Rough figures, taken from calculations and perturbed at random.

For Sb (01-12)/1L-WSe<sub>2</sub>, the unrelaxed work of separation expected from approximate r2SCAN+rVV10 is about 0.27 J/m².
As for crystalline Ta<sub>3</sub>Ni on ZrO<sub>2</sub> (remark: a learned potential made the glass), the unrelaxed work of separation with approximate r²SCAN comes out at 3.81 J/m².
Question: For NiY on Al<sub>2</sub>O<sub>3</sub> (remark: a learned potential made the glass), what is the unrelaxed work of separation in approximate r²SCAN? Answer: about 2.98 J/m².
With exchange and correlation described by approximate r²SCAN, the unrelaxed work of separation for crystalline HfWN<sub>2</sub> on ZrO<sub>2</sub>, with 7 O/nm² at the interface (remark: a learned potential made the glass) is 4.66 J/m².
Estimated unrelaxed work of separation for MoSi<sub>2</sub> (110)/1L-MoSi<sub>2</sub>N<sub>4</sub> (approximate r2SCAN+rVV10): about 0.81 J/m².
Turning to Au (100)/1L-WSSe (Se side down), the approximate r2SCAN+rVV10 unrelaxed work of separation amounts to 0.3 J/m².
